These calculated values have been blurred a little, so none is exact

formula & space group & case & theory & remark & result \\
\hline
4H-silicon carbide & - & As_Si-O_C pair & approximate HSE & - & binding energy (positive if they attract) (Fermi level at the valence band's top) -1.74 eV \\
zincblende gallium(III) arsenide & - & B_Ga-Cu_Ga pair & approximate HSE & - & binding energy (positive if they attract) (between neutral defects) 0.11 eV \\
cubic Sc2O3 & Ia-3 & N on O's site next to Zr on Sc's site & approximate HSE & - & binding energy (positive if they attract) (N_O(+1) + Zr_Sc(+1) → N_O–Zr_Sc(+2)) -0.38 eV \\
CuAu-I ordered InGaAs2 & P-4m2 & Si on In's site next to a vacancy of Ga, an ordered alloy & approximate HSE & Si_In–v_Ga can rearrange into a lower defect; v_Ga can rearrange into a lower defect & binding energy (positive if they attract) (Si_In(+1) + v_Ga(-2) → Si_In–v_Ga(-1)) 0.71 eV \\
diamond (carbon) & - & Al_C-V_C pair & approximate HSE & - & binding energy (positive if they attract) (Al_C(0) + v_C(+1) → Al_C–v_C(+1)) 6.95 eV \\
zincblende indium(III) phosphide & - & Cd_In-N_P pair & approximate HSE & - & binding energy (positive if they attract) (Cd_In(-1) + N_P(0) → Cd_In–N_P(-1)) 0.08 eV \\
wurtzite AlN & P63mc & S on N's site next to Sc on Al's site & approximate HSE & - & binding energy (positive if they attract) (between neutral defects) 0.35 eV \\
wurtzite gallium(III) nitride & No. 186 & Mn_Ga-Zn_Ga pair & approximate HSE & - & binding energy (positive if they attract) (Mn_Ga(+2) + Zn_Ga(-1) → Mn_Ga–Zn_Ga(+1)) 0.92 eV \\
monoclinic hafnia & - & Sr_Hf-Li_i pair & approximate HSE & - & binding energy (positive if they attract) (Sr_Hf(-2) + Li_i(+1) → Sr_Hf–Li_i(-1)) 0.95 eV \\
monoclinic gallium(III) oxide & - & Hf_Ga-N_O pair & approximate HSE & - & binding energy (positive if they attract) (Fermi level at mid-gap) -0.07 eV \\
c-silicon & - & Al_Si-Al_Si pair & approximate HSE & - & binding energy (positive if they attract) (Al_Si(-1) + Al_Si(-1) → Al_Si–Al_Si(-2)) -0.97 eV \\
quartz (silicon dioxide) & No. 154 & B_Si-Ge_Si pair & approximate HSE & - & binding energy (positive if they attract) (B_Si(+1) + Ge_Si(0) → B_Si–Ge_Si(+1)) 0.22 eV \\
h-boron nitride & - & Si_B-V_B pair & approximate HSE & v_B can rearrange into a lower defect & binding energy (positive if they attract) (Si_B(+1) + v_B(-1) → Si_B–v_B(0)) 2.4 eV \\
zircon-type ZrSiO4 & - & N_O-P_Si pair & approximate HSE & - & binding energy (positive if they attract) (N_O(-1) + P_Si(+1) → N_O–P_Si(0)) 1.15 eV \\